Wherever a method is named below, the value is a machine-learned estimate of what it would give, not a calculation or measurement. Some random noise has been added.

Within the estimated DFT (r2SCAN) approximation, the segregation energy per dopant atom for boron on the Si sublattice at the buried interface of PtAl2-covered Si(110) (remark: an idealized interface) takes the value -0.57 eV.
The estimated r2SCAN+rVV10 prediction for the work of separation after relaxation of the Cu3Au(111)/ZrO2(101) (tetragonal zirconia structure) interface with 0.70 ML of phosphorus (remark: this method failed a lab check: a work of adhesion's change between two substrates) is about 0.62 J m⁻².
Estimated DFT (r2SCAN) work of separation after relaxation for a film of In(101) on CoSi2(110) (fluorite structure) with hydrogen impurities at 1.1e15 cm⁻² at the interface (remark: not checked against measurements): 0.5 J m⁻².
[estimated DFT (r2SCAN)] The solute segregation energy (energy with the dopant at its preferred interface site less that with it in the semiconductor) for the Fe_i defect at the interface of Si(001) with an overlayer of Ni (fcc) (remark: an idealized interface) is about -2.4 eV.
For the Cr(110)/La2O3(0001) (A-type sesquioxide structure) interface after the addition of 0.56 ML of nitrogen (remark: this method failed a lab check: a work of adhesion's change between two substrates), estimated r2SCAN+rVV10 gives the relaxed work of separation as 1.4 J m⁻².
In estimated hybrid DFT (HSE06), the binding energy associated with the nearest-neighbour configuration of niobium occupying one Mo site and an added palladium atom on top of the layer in single-layer MoS2 (remark: all defects neutral) is 2.11 eV.
